1. monoclinic Yb<sub>2</sub>K<sub>6</sub>GeC<sub>2</sub>O<sub>11</sub> (P2<sub>1</sub>/m), at 300 K: ML-r²SCAN lattice thermal conductivity without isotope scattering 1.07 W/m-K
2. monoclinic UTl<sub>3</sub>Ge<sub>2</sub>Se<sub>6</sub> (C2/m): ML-r2SCAN+rVV10 effective mass of a hole (m*<sub>h</sub>) 0.82 m_0
3. monoclinic Au<sub>2</sub>Ca<sub>2</sub>O<sub>7</sub> (C2): ML-G0W0 with spin-orbit coupling estimated bandgap 3.15 eV
4. monoclinic Gd<sub>2</sub>Pr<sub>7</sub>H<sub>7</sub>N<sub>8</sub>Cl<sub>10</sub> (Pm): ML-vdW-DF-cx (remark: 4f levels left out) estimated bandgap 2.47 eV
5. cubic Ga<sub>8</sub>As<sub>7</sub>P (F-43m), O<sub>As</sub> defect: ML-HSE (remark: further charges may be stable) (0/1−) CTL above the VBM 1.12 eV
6. MoO<sub>2</sub>(100) (P4<sub>2</sub>/mnm) on a BN(0001) (P6<sub>3</sub>/mmc) substrate: ML-r2SCAN+rVV10 with HSE06 band edges (remark: this method failed a lab check) electron barrier height 4.50 eV
7. orthorhombic Y<sub>2</sub>TiO<sub>7</sub> (P2<sub>1</sub>2<sub>1</sub>2<sub>1</sub>): ML-r2SCAN+rVV10 ΔH<sub>f</sub> -2.95 eV atom⁻¹
8. Sr3Ru2O7 (Cmc21), neutral O vacancy, O-rich: ML-r²SCAN E<sub>f</sub> 3.67 eV
9. BeAl2TiN4 (Pc), (210) surface: ML-r²SCAN ionization energy 5.28 eV
10. monoclinic Pd<sub>2</sub>As<sub>2</sub>O<sub>7</sub> (C2/m): ML-r²SCAN bulk modulus B 65 GPa
11. Ba8Se3S4 (Cmc21): ML-HSE estimated bandgap 0.00 eV
12. Cu2ZnGeS4(001) [I-42m]/SiO2(100) [P41212] heterostructure, coincidence cell 2: ML-r2SCAN+rVV10 with HSE06 band edges valence band offset of Cu<sub>2</sub>ZnGeS<sub>4</sub> with respect to SiO<sub>2</sub> 3.16 eV
13. amorphous As3Sb7Te90: ML-HSE (remark: a learned potential made the glass) estimated E<sub>g</sub> (without band tails) 1.08 eV
14. monoclinic Zn<sub>4</sub>Ag<sub>2</sub>Sc<sub>3</sub>(31-1) slab (C2/m): ML-r²SCAN work function Φ 3.79 eV
15. interface between Ca<sub>2</sub>N and InGaP<sub>2</sub>(110): ML-r²SCAN specific interfacial energy -0.53 J/m^2
16. interface between Tb and ZnO(0001): ML-r²SCAN specific interfacial energy -7.10 J/m^2